A fitted model's guesses for materials that may not exist.

Formula  Symmetry  Theory  Estimated band gap [eV]
Bi2 O5 Ru1  No. 12  ML-r2SCAN+rVV10  0.18